(Ti0.69Si0.31)O2 glass; ML-r²SCAN+rVV10 (remark: a learned potential made the glass); avg. bond length: 1.833 angstrom
tin calcium oxide glass (Sn0.63Ca0.37O1.63); ML-r²SCAN+rVV10 (remark: a learned potential made the glass); avg. bond length: 2.179 angstrom